At the ML-r²SCAN level, ThBeCd4Si3O13 (C222) (at 300 K) shows a lattice thermal conductivity without isotope scattering of 2.58 W/mK.
At the ML-r2SCAN+U+rVV10 level, Fr3Fe2Cl9 (P63/mmc) (at 300 K) shows a lattice thermal conductivity without isotope scattering of 0.62 W/mK.
According to ML-r²SCAN, trigonal PbTaSbO₆ (P312, #149) (T = 300 K) has a lattice thermal conductivity without isotope scattering of 2.48 W/mK.
At the ML-r²SCAN level, V2P2TeO9 (P-1) (at 300 K) shows a lattice thermal conductivity without isotope scattering of 4.9 W/mK.
At the ML-r²SCAN level, tetragonal RaCu₂O₂ (I4₁/amd, #141) shows an average lattice thermal conductivity κ_L at 300 K without isotope scattering (Boltzmann transport equation, r2SCAN) of 2.62 W/mK.
At the ML-r²SCAN level, tetragonal La₂P₃N₇ (P4̄2₁m, #113) (T = 300 K) shows a lattice thermal conductivity without isotope scattering of 13.8 W/mK.
At the ML-r2SCAN+rVV10 level, rhombohedral Mg₅TeS₄ (R3m, #160) shows an average lattice thermal conductivity κ_L at 300 K without isotope scattering (Boltzmann transport equation, r2SCAN) of 12.4 W/mK.
At the ML-r2SCAN+rVV10 level, orthorhombic zinc silicon nitride (ZnSiN₂) (Pna2₁, #33) (temperature: 300) shows an average lattice thermal conductivity κ_L at 300 K without isotope scattering (Boltzmann transport equation, r2SCAN) of 60 W/mK.
At the ML-r2SCAN+rVV10 level, tetragonal Y₄Cr₆Cd₅Te₂₀ (P4/mnc, #128) (temperature: 300) shows an average lattice thermal conductivity κ_L at 300 K without isotope scattering (Boltzmann transport equation, r2SCAN) of 1.35 W/mK.
According to ML-r2SCAN+rVV10, tetragonal LiBe₂AlSe₄ (I4̄, #82) (temperature: 300) has an average lattice thermal conductivity κ_L at 300 K without isotope scattering (Boltzmann transport equation, r2SCAN) of 28.9 W/mK.
According to ML-r²SCAN, cubic CaHfN₂ (Fd3̄m, #227) (temperature: 300) has an average lattice thermal conductivity κ_L at 300 K without isotope scattering (Boltzmann transport equation, r2SCAN) of 10.2 W/mK.
According to ML-r2SCAN+rVV10, monoclinic Y₂Sc₄Ge₃Te₁₂ (Cc, #9) has an average lattice thermal conductivity κ_L at 300 K without isotope scattering (Boltzmann transport equation, r2SCAN) of 0.86 W/mK.
At the ML-r²SCAN level, orthorhombic CsRbP₂S₆ (Pmmn, #59) (temperature: 300) shows an average lattice thermal conductivity κ_L at 300 K without isotope scattering (Boltzmann transport equation, r2SCAN) of 0.42 W/mK.
At the ML-r2SCAN+rVV10 level, orthorhombic Sn₂GeRuS₄ (Pmma, #51) (temperature: 300) shows an average lattice thermal conductivity κ_L at 300 K without isotope scattering (Boltzmann transport equation, r2SCAN) of 5.3 W/mK.
According to ML-r2SCAN+rVV10, monoclinic LaGaTe₂ (P2₁/m, #11) has an average lattice thermal conductivity κ_L at 300 K without isotope scattering (Boltzmann transport equation, r2SCAN) of 1.03 W/mK.
At the ML-r²SCAN level, orthorhombic Sr₄Ni₃O₁₀ (Pbca, #61) (T = 300 K) shows a lattice thermal conductivity without isotope scattering of 2.18 W/mK.
According to ML-r²SCAN, LiSi2N3 (Imm2) has an average lattice thermal conductivity κ_L at 300 K without isotope scattering (Boltzmann transport equation, r2SCAN) of 108 W/mK.
According to ML-r²SCAN, trigonal CuAl₂TaN₄ (P3̄m1, #164) (temperature: 300) has an average lattice thermal conductivity κ_L at 300 K without isotope scattering (Boltzmann transport equation, r2SCAN) of 29.2 W/mK.
According to ML-r²SCAN, orthorhombic BeSi₄ (P2₁2₁2₁, #19) (temperature: 300) has an average lattice thermal conductivity κ_L at 300 K without isotope scattering (Boltzmann transport equation, r2SCAN) of 37 W/mK.
At the ML-r2SCAN+rVV10 level, Cd4Al6Te13 (P3121) (at 300 K) shows a lattice thermal conductivity without isotope scattering of 1.86 W/mK.
According to ML-r²SCAN, tetragonal Be₂GeTiN₄ (P4̄m2, #115) (temperature: 300) has an average lattice thermal conductivity κ_L at 300 K without isotope scattering (Boltzmann transport equation, r2SCAN) of 81 W/mK.
According to ML-r²SCAN, rhombohedral Si₅GeC₆ (R3m, #160) has an average lattice thermal conductivity κ_L at 300 K without isotope scattering (Boltzmann transport equation, r2SCAN) of 243 W/mK.
According to ML-r2SCAN+rVV10, tetragonal CsSn₂Cl₅ (I4/mcm, #140) (temperature: 300) has an average lattice thermal conductivity κ_L at 300 K without isotope scattering (Boltzmann transport equation, r2SCAN) of 0.55 W/mK.
According to ML-r2SCAN+U, triclinic ZnIn₂VO₆ (P1, #1) (T = 300 K) has a lattice thermal conductivity without isotope scattering of 5.5 W/mK.
According to ML-r²SCAN, rhombohedral GdBe₃As₃ (R3̄, #148) (T = 300 K) has a lattice thermal conductivity without isotope scattering of 8.6 W/mK.
At the ML-r²SCAN level, orthorhombic Y₃GaO₆ (Cmc2₁, #36) shows an average lattice thermal conductivity κ_L at 300 K without isotope scattering (Boltzmann transport equation, r2SCAN) of 5.7 W/mK.
According to ML-r2SCAN+rVV10, β-lead tellurite has an average lattice thermal conductivity κ_L at 300 K without isotope scattering (Boltzmann transport equation, r2SCAN) of 0.85 W/mK.
At the ML-r²SCAN level, orthorhombic GaRuO₄ (Pnc2, #30) shows an average lattice thermal conductivity κ_L at 300 K without isotope scattering (Boltzmann transport equation, r2SCAN) of 13.6 W/mK.
At the ML-r²SCAN level, triclinic K₂La₂Al₂SiO₉ (P1̄, #2) (T = 300 K) shows a lattice thermal conductivity without isotope scattering of 1.93 W/mK.
According to ML-r2SCAN+rVV10, triclinic C₆H₈BaN₆O₈ (P1̄, #2) has an average lattice thermal conductivity κ_L at 300 K without isotope scattering (Boltzmann transport equation, r2SCAN) of 1.60 W/mK.
According to ML-r²SCAN, BaThV2O8 (P-3m1) has an average lattice thermal conductivity κ_L at 300 K without isotope scattering (Boltzmann transport equation, r2SCAN) of 1.33 W/mK.
At the ML-r2SCAN+rVV10 level, NpP2IrS8 (P-1) (at 300 K) shows a lattice thermal conductivity without isotope scattering of 4.4 W/mK.